A fitted model's guesses for materials that may not exist.

We ran ML-DFT-r2SCAN on O8Rb2S4Tl4U3 [I4/mmm] (at 300 K) and found that its lattice thermal conductivity κl in the absence of isotopic disorder is 0.9 W/(m K).
We ran ML-DFT-r2SCAN on Ca5S4Te [I4/mmm] (at 300 K) and found that its lattice thermal conductivity κl in the absence of isotopic disorder is 7 W/(m K).
We ran ML-r2SCAN+U+rVV10 on Br6CsMnNiRb [P21/c] (at 300 K) and found that its lattice thermal conductivity κl in the absence of isotopic disorder is 0.5 W/(m K).
When CsRbAuSb [P21/m] is calculated with ML-DFT-r2SCAN, the isotropic average of the lattice thermal conductivity tensor at room temperature without isotopic disorder (phonon Boltzmann equation, r2SCAN meta-GGA) is 0.4 W/(m K).
When AcAsMgO6Sr [P4/nmm] (temperature: 300) is calculated with ML-DFT-r2SCAN, the isotropic average of the lattice thermal conductivity tensor at room temperature without isotopic disorder (phonon Boltzmann equation, r2SCAN meta-GGA) is 6 W/(m K).
When CaGaInO4 [P4122] (at 300 K) is calculated with ML-DFT-r2SCAN, the lattice thermal conductivity κl in the absence of isotopic disorder is 10 W/(m K).
We ran ML-r2SCAN+U on As2Co2O8Sr [R-3] (at 300 K) and found that its lattice thermal conductivity κl in the absence of isotopic disorder is 1.4 W/(m K).
We ran ML-r2SCAN+rVV10 on Al2Hg3In4Se12 [R-3m] (temperature: 300) and found that its isotropic average of the lattice thermal conductivity tensor at room temperature without isotopic disorder (phonon Boltzmann equation, r2SCAN meta-GGA) is 0.8 W/(m K).
We ran ML-DFT-r2SCAN on Lu2O4Sn [C2/c] and found that its isotropic average of the lattice thermal conductivity tensor at room temperature without isotopic disorder (phonon Boltzmann equation, r2SCAN meta-GGA) is 3 W/(m K).
We ran ML-DFT-r2SCAN on N5NbWZr [P-1] and found that its isotropic average of the lattice thermal conductivity tensor at room temperature without isotopic disorder (phonon Boltzmann equation, r2SCAN meta-GGA) is 8 W/(m K).
When Sr2Mg3ZrSiN6 [I41/a] is calculated with ML-r2SCAN+rVV10, the isotropic average of the lattice thermal conductivity tensor at room temperature without isotopic disorder (phonon Boltzmann equation, r2SCAN meta-GGA) is 3.2 W/(m K).
We ran ML-DFT-r2SCAN on Mg2O4Zr [Imma] (at 300 K) and found that its lattice thermal conductivity κl in the absence of isotopic disorder is 16 W/(m K).
We ran ML-r2SCAN+rVV10 on Cu2S2Sr [P-3m1] and found that its isotropic average of the lattice thermal conductivity tensor at room temperature without isotopic disorder (phonon Boltzmann equation, r2SCAN meta-GGA) is 1.7 W/(m K).
We ran ML-DFT-r2SCAN on CO2Si2 [I4/mmm] (at 300 K) and found that its lattice thermal conductivity κl in the absence of isotopic disorder is 58 W/(m K).
We ran ML-DFT-r2SCAN on LaP31Si7Sr31 [P42/nmc] (temperature: 300) and found that its isotropic average of the lattice thermal conductivity tensor at room temperature without isotopic disorder (phonon Boltzmann equation, r2SCAN meta-GGA) is 2.2 W/(m K).
We ran ML-DFT-r2SCAN on K2Rb2TeWO6 [Ima2] (temperature: 300) and found that its isotropic average of the lattice thermal conductivity tensor at room temperature without isotopic disorder (phonon Boltzmann equation, r2SCAN meta-GGA) is 0.5 W/(m K).